## Zr–W–Ta–B glass (50 at.% Zr, 22 at.% W, 10 at.% Ta and 18 at.% B)
ML-r²SCAN results
remark: a learned potential made the glass
density ρ: 9.8 g/cm^3

## amorphous Sn–Ge–Te–Se (8 at.% Sn, 33 at.% Ge, 40 at.% Te and 19 at.% Se)
ML-r²SCAN+rVV10 results
remark: a learned potential made the glass
density ρ: 5.3 g/cm^3

## NbY glass (atomic ratio Nb:Y = 75:25)
ML-r²SCAN results
remark: a learned potential made the glass
density ρ: 7.0 g/cm^3

## amorphous HfNbOx (Hf:Nb = 74:26)
ML-r²SCAN+rVV10 results
remark: a learned potential made the glass
density ρ: 8.1 g/cm^3

## Co–Y–Si–B glass (66 at.% Co, 7 at.% Y, 14 at.% Si and 13 at.% B)
ML-r²SCAN results
remark: a learned potential made the glass
density ρ: 7.3 g/cm^3

## amorphous Ge–Sb–Se (14 at.% Ge, 21 at.% Sb and 65 at.% Se)
ML-r²SCAN+rVV10 results
remark: a learned potential made the glass
density ρ: 4.7 g/cm^3

## amorphous In67Zn17Zr16 oxide
ML-r²SCAN+rVV10 results
remark: a learned potential made the glass
density ρ: 6.5 g/cm^3

## amorphous LaBSiOx (La:B:Si = 63:26:11)
ML-r²SCAN+rVV10 results
remark: a learned potential made the glass
density ρ: 5.3 g/cm^3

## amorphous CaYZrLaOx (Ca:Y:Zr:La = 73:12:9:6)
ML-r²SCAN+rVV10 results
remark: a learned potential made the glass
density ρ: 3.7 g/cm^3

## amorphous Sb77W13Hf10 oxide
ML-r²SCAN+rVV10 results
remark: a learned potential made the glass
density ρ: 6.1 g/cm^3

## amorphous Ta69Zr21Hf10 oxide
ML-r²SCAN+rVV10 results
remark: a learned potential made the glass
density ρ: 7.4 g/cm^3

## amorphous Sb–Te–S (25 at.% Sb, 48 at.% Te and 27 at.% S)
ML-r²SCAN+rVV10 results
remark: a learned potential made the glass
density ρ: 5.2 g/cm^3

## Mo–Ni–Si glass (53 at.% Mo, 33 at.% Ni and 14 at.% Si)
ML-r²SCAN results
remark: a learned potential made the glass
density ρ: 9.1 g/cm^3

## amorphous As32Ga10Te58
ML-r²SCAN+rVV10 results
remark: a learned potential made the glass
density ρ: 5.4 g/cm^3

## Zr–Al–Ni glass (61 at.% Zr, 31 at.% Al and 8 at.% Ni)
ML-r²SCAN results
remark: a learned potential made the glass
density ρ: 5.7 g/cm^3

## amorphous HfZrAlOx (Hf:Zr:Al = 55:37:8)
ML-r²SCAN+rVV10 results
remark: a learned potential made the glass
density ρ: 7.6 g/cm^3

## amorphous Si-Al-B-O-N (cation ratio Si:Al:B = 52:31:17, N/(N+O) = 0.07)
ML-r²SCAN+rVV10 results
remark: a learned potential made the glass
density ρ: 2.4 g/cm^3

## amorphous Ge–Te–Se (42 at.% Ge, 14 at.% Te and 44 at.% Se)
ML-r²SCAN+rVV10 results
remark: a learned potential made the glass
density ρ: 4.8 g/cm^3

## amorphous Sn41Te27Se32
ML-r²SCAN+rVV10 results
remark: a learned potential made the glass
density ρ: 5.6 g/cm^3

## amorphous HfAlTaOx (Hf:Al:Ta = 44:35:21)
ML-r²SCAN+rVV10 results
remark: a learned potential made the glass
density ρ: 7.4 g/cm^3

## amorphous Si-La-Al-O-N (cation ratio Si:La:Al = 73:22:5, N/(N+O) = 0.19)
ML-r²SCAN+rVV10 results
remark: a learned potential made the glass
density ρ: 3.6 g/cm^3

## amorphous AlZrHfOx (Al:Zr:Hf = 67:22:11)
ML-r²SCAN+rVV10 results
remark: a learned potential made the glass
density ρ: 4.6 g/cm^3

## amorphous lanthanum yttrium aluminum oxide (La₀.₄₈Y₀.₃₁Al₀.₂₁O₁.₅)
ML-r²SCAN+rVV10 results
remark: a learned potential made the glass
density ρ: 5.4 g/cm^3

## amorphous Ge21Se72Te7
ML-r²SCAN+rVV10 results
remark: a learned potential made the glass
density ρ: 4.3 g/cm^3

## amorphous Co47B40Hf5Ni8
ML-r²SCAN results
remark: a learned potential made the glass
density ρ: 8.4 g/cm^3

## amorphous aluminum lanthanum oxide (Al₀.₈₄La₀.₁₆O₁.₅)
ML-r²SCAN+rVV10 results
remark: a learned potential made the glass
density ρ: 3.8 g/cm^3

## amorphous BMgSiOx (B:Mg:Si = 46:40:14)
ML-r²SCAN+rVV10 results
remark: a learned potential made the glass
density ρ: 2.5 g/cm^3

## amorphous ZrTaOx (Zr:Ta = 61:39)
ML-r²SCAN+rVV10 results
remark: a learned potential made the glass
density ρ: 6.6 g/cm^3

## amorphous Sn72Ta18Te10 oxide
ML-r²SCAN+rVV10 results
remark: a learned potential made the glass
density ρ: 6.7 g/cm^3

## amorphous Ge–Sb–Se (18 at.% Ge, 25 at.% Sb and 57 at.% Se)
ML-r²SCAN+rVV10 results
remark: a learned potential made the glass
density ρ: 4.9 g/cm^3

## amorphous Hf92Te5Fe3 oxide
ML-r²SCAN+rVV10 results
remark: a learned potential made the glass
density ρ: 9.2 g/cm^3

## amorphous Sb–P–Te–Se (11 at.% Sb, 13 at.% P, 66 at.% Te and 10 at.% Se)
ML-r²SCAN+rVV10 results
remark: a learned potential made the glass
density ρ: 5.4 g/cm^3